compound  space group  method  result
Y2Co4Si3P  P4mm  ML-r2SCAN, quasi-harmonic to first order  mean linear thermal expansion coefficient at 300 K from r2SCAN 9.0 10⁻⁶/K
MgCo2O4  P2/m  ML-r2SCAN, quasi-harmonic to first order  mean linear thermal expansion coefficient at 300 K from r2SCAN 7.9 10⁻⁶/K
Sc6CoNi  Pm-3  ML-r2SCAN, quasi-harmonic to first order  mean linear thermal expansion coefficient at 300 K from r2SCAN 10.8 10⁻⁶/K
VMoCr2  Fm-3m  ML-r2SCAN, quasi-harmonic to first order  mean linear thermal expansion coefficient at 300 K from r2SCAN 7.6 10⁻⁶/K
NaC4  Immm  ML-r²SCAN  direction-averaged coefficient of linear thermal expansion (CLTE) at 300 K 23.6 10⁻⁶/K
CoNi3Be4  Im-3m  ML-r2SCAN, quasi-harmonic to first order  mean linear thermal expansion coefficient at 300 K from r2SCAN 8.9 10⁻⁶/K
Mn3GaO  P-3m1  ML-r²SCAN  direction-averaged coefficient of linear thermal expansion (CLTE) at 300 K 15.1 10⁻⁶/K
AlB2  P6/mmm  ML-r²SCAN  direction-averaged coefficient of linear thermal expansion (CLTE) at 300 K 10.6 10⁻⁶/K